Output of a DFT surrogate for materials that may not exist

Task: estimate the ML-r²SCAN+rVV10 result for a-Si<sub>0.72</sub>Zr<sub>0.16</sub>Ba<sub>0.12</sub>O<sub>1.88</sub> (remark: a learned potential made the glass).
Answer: mean coordination of the cations 4.7

Task: estimate the ML-r²SCAN+rVV10 result for a-Zn<sub>0.5</sub>Zr<sub>0.25</sub>Ta<sub>0.25</sub>O<sub>1.63</sub> (remark: a learned potential made the glass).
Answer: mean coordination of the cations 5.3

Q: What does ML-r²SCAN+rVV10 give for a-Al<sub>0.36</sub>Hf<sub>0.35</sub>Ti<sub>0.29</sub>O<sub>1.82</sub> (remark: a learned potential made the glass)?
A: The mean coordination of the cations is 5.6.

Q: What does ML-r²SCAN+rVV10 give for a-Zn<sub>0.63</sub>Ga<sub>0.3</sub>Ge<sub>0.07</sub>O<sub>1.22</sub> (remark: a learned potential made the glass)?
A: The mean coordination of the cations is 4.3.

Q: What does ML-r²SCAN+rVV10 give for a-Zr<sub>0.54</sub>La<sub>0.21</sub>Ta<sub>0.2</sub>Hf<sub>0.05</sub>O<sub>2</sub> (remark: a learned potential made the glass)?
A: The mean coordination of the cations is 6.6.

Q: What does ML-r²SCAN+rVV10 give for a-Zr<sub>0.47</sub>Sc<sub>0.3</sub>Hf<sub>0.23</sub>O<sub>1.85</sub> (remark: a learned potential made the glass)?
A: The mean coordination of the cations is 6.4.

Task: estimate the ML-r²SCAN+rVV10 result for amorphous silicon aluminum yttrium oxynitride (Si<sub>0.7</sub>Al<sub>0.27</sub>Y<sub>0.03</sub>O<sub>0.812</sub>N<sub>0.692</sub>) (remark: a learned potential made the glass).
Answer: mean coordination of the cations 4.1

Q: What does ML-r²SCAN+rVV10 give for a-In<sub>0.61</sub>Sn<sub>0.32</sub>Si<sub>0.07</sub>O<sub>1.7</sub> (remark: a learned potential made the glass)?
A: The mean coordination of the cations is 5.6.

Task: estimate the ML-r²SCAN+rVV10 result for amorphous Zn68In32 oxide (remark: a learned potential made the glass).
Answer: mean coordination of the cations 4.6

Task: estimate the ML-r²SCAN+rVV10 result for a-Ge<sub>0.36</sub>Al<sub>0.28</sub>Si<sub>0.23</sub>P<sub>0.13</sub>O<sub>1.93</sub> (remark: a learned potential made the glass).
Answer: mean coordination of the cations 4.1

Task: estimate the ML-r²SCAN+rVV10 result for amorphous W59Si41 oxide (remark: a learned potential made the glass).
Answer: mean coordination of the cations 4.6

Q: What does ML-r²SCAN+rVV10 give for a-Ca<sub>0.56</sub>In<sub>0.33</sub>Li<sub>0.11</sub>O<sub>1.11</sub> (remark: a learned potential made the glass)?
A: The mean coordination of the cations is 5.2.

Task: estimate the ML-r²SCAN+rVV10 result for amorphous Si71Cu29 oxide (remark: a learned potential made the glass).
Answer: mean coordination of the cations 4.0

Q: What does ML-r²SCAN+rVV10 give for a-Ta<sub>0.62</sub>Nb<sub>0.22</sub>La<sub>0.16</sub>O<sub>2.34</sub> (remark: a learned potential made the glass)?
A: The mean coordination of the cations is 6.0.

Q: What does ML-r²SCAN+rVV10 give for amorphous Ni41Zr33La26 oxide (remark: a learned potential made the glass)?
A: The mean coordination of the cations is 5.9.

Task: estimate the ML-r²SCAN+rVV10 result for amorphous lanthanum silicon hafnium oxynitride (La<sub>0.73</sub>Si<sub>0.2</sub>Hf<sub>0.07</sub>O<sub>1.129</sub>N<sub>0.337</sub>) (remark: a learned potential made the glass).
Answer: mean coordination of the cations 6.0

Q: What does ML-r²SCAN+rVV10 give for a-Ge<sub>0.57</sub>Al<sub>0.43</sub>O<sub>1.78</sub> (remark: a learned potential made the glass)?
A: The mean coordination of the cations is 4.4.

Task: estimate the ML-r²SCAN+rVV10 result for amorphous Sn91Hf9 oxide (remark: a learned potential made the glass).
Answer: mean coordination of the cations 6.0

Q: What does ML-r²SCAN+rVV10 give for amorphous Zr81Mg19 oxide (remark: a learned potential made the glass)?
A: The mean coordination of the cations is 6.2.

Q: What does ML-r²SCAN+rVV10 give for amorphous In92Fe5Sn3 oxide (remark: a learned potential made the glass)?
A: The mean coordination of the cations is 5.6.

Task: estimate the ML-r²SCAN+rVV10 result for glassy HfO<sub>2</sub>–Ga<sub>2</sub>O<sub>3</sub>–ZnO (89.4 mol% HfO<sub>2</sub>, 6.4 mol% Ga<sub>2</sub>O<sub>3</sub>, 4.3 mol% ZnO) (remark: a learned potential made the glass).
Answer: mean coordination of the cations 6.1

Task: estimate the ML-r²SCAN+rVV10 result for a-Si<sub>0.42</sub>Al<sub>0.29</sub>B<sub>0.29</sub>O<sub>1.71</sub> (remark: a learned potential made the glass).
Answer: mean coordination of the cations 3.8

Q: What does ML-r²SCAN+rVV10 give for a-Zn<sub>0.46</sub>Al<sub>0.38</sub>B<sub>0.16</sub>O<sub>1.27</sub> (remark: a learned potential made the glass)?
A: The mean coordination of the cations is 4.1.

Task: estimate the ML-r²SCAN+rVV10 result for amorphous La83Te17 oxynitride with 13% N (remark: a learned potential made the glass).
Answer: mean coordination of the cations 5.9